Machine-learning estimates for materials that may not exist (not first-principles results).

compound & functional & remark & electron barrier [eV] \\
\hline
P42/mnm IrO2(110) on Pmc21 InGaN2(110) [wurtzite (10-10)] & ML-r2SCAN+rVV10 with HSE06 band edges & this method failed a lab check & 0.43 \\